Rough figures, taken from calculations and perturbed at random

approximate HSE06 run on rhombohedral perovskite lanthanum aluminum oxide, Mg_{Al}-N_{O} finished: pair binding energy for (Mg_{Al}-N_{O})^+4 from Mg_{Al}^0 + N_{O}^+4 (positive means attraction) = 0.8 eV
approximate HSE06 run on cubic yttrium(III) oxide (space group Ia-3, #206), Ca_{Y}-N_{O} finished: pair binding energy for (Ca_{Y}-N_{O})^-1 from Ca_{Y}^-1 + N_{O}^0 (positive means attraction) = 0.09 eV
approximate HSE06 run on bixbyite In2O3 (space group Ia-3), Zr on In's site next to Zr on In's site finished: pair binding energy for (Zr_{In}-Zr_{In})^+2 from Zr_{In}^+1 + Zr_{In}^+1 (positive means attraction) = -0.02 eV
approximate HSE06 run on β-silicon nitride (space group P63/m, #176), Mg_{Si}-P_{Si} finished: pair binding energy for (Mg_{Si}-P_{Si})^0 from Mg_{Si}^-1 + P_{Si}^+1 (positive means attraction) = 1.09 eV
approximate HSE06 run on wurtzite aluminum nitride, Zr_{Al}-V_{N} finished: pair binding energy for Fermi energy at the conduction band edge (positive means attraction) = 3.14 eV
approximate HSE06 run on 2H-tungsten diselenide, O_{Se}-P_{Se} finished: pair binding energy for (O_{Se}-P_{Se})^0 from O_{Se}^0 + P_{Se}^0 (positive means attraction) = -0.05 eV
approximate HSE06 run on sinoite (disilicon dinitride oxide), B_{Si}-F_{O} (remark: B_Si–F_O(-2) is lower with its parts further apart; the host may rearrange around B_Si–F_O(-2)) finished: pair binding energy for Fermi energy at the conduction band edge (positive means attraction) = -1.44 eV
approximate HSE06 run on zinc blende ZnSe (space group F-43m, #216), In_{Zn}-H_{i} finished: pair binding energy for Fermi energy at mid-gap (positive means attraction) = -0.26 eV
approximate HSE06 run on cubic calcium fluoride, O_{F}-O_{F} (remark: the host may rearrange around O_F(+1)) finished: pair binding energy for (O_{F}-O_{F})^+2 from O_{F}^+1 + O_{F}^+1 (positive means attraction) = 3.94 eV
approximate HSE06 run on tungstenite (tungsten disulphide) (space group P63/mmc, #194), Ta_{W}-V_{W} finished: pair binding energy for (Ta_{W}-V_{W})^-1 from Ta_{W}^-1 + V_{W}^0 (positive means attraction) = -0.39 eV
approximate HSE06 run on 3C-silicon carbide (space group F-43m, #216), C_{Si}-P_{Si} finished: pair binding energy for neutral pair from neutral constituents (positive means attraction) = 0.04 eV
approximate HSE06 run on wurtzite GaN (space group P63mc), S on N's site next to a vacancy of Ga (remark: S_N–v_Ga can rearrange into a lower defect) finished: pair binding energy for (S_{N}-V_{Ga})^-2 from S_{N}^+1 + V_{Ga}^-3 (positive means attraction) = 2.42 eV
approximate HSE06 run on monoclinic hafnium dioxide, Y_{Hf}-Cu_{i} finished: pair binding energy for (Y_{Hf}-Cu_{i})^0 from Y_{Hf}^-1 + Cu_{i}^+1 (positive means attraction) = 0.87 eV
approximate HSE06 run on zinc blende gallium(III) arsenide, N_{As}-Te_{As} finished: pair binding energy for neutral pair from neutral constituents (positive means attraction) = 0.41 eV
approximate HSE06 run on α-aluminium oxide, Hf_{Al}-N_{O} (remark: Hf_Al–N_O(+4) may not be converged) finished: pair binding energy for (Hf_{Al}-N_{O})^+4 from Hf_{Al}^+1 + N_{O}^+3 (positive means attraction) = -1.22 eV
approximate HSE06 run on zinc blende aluminum arsenide, C_{As}-C_{As} finished: pair binding energy for Fermi energy at mid-gap (positive means attraction) = -0.54 eV